Surrogate-model predictions for real and hypothetical materials.

Q: What does ML-r2SCAN give for GaLuCuMg3Y3 (space group P-6, No. 174)?
A: The least unscreened plasma energy over polarisations is 2.05 eV.

Q: What does ML-r2SCAN give for AgNi4Gd2As3 (space group P-4m2, No. 115)?
A: The least unscreened plasma energy over polarisations is 2.66 eV.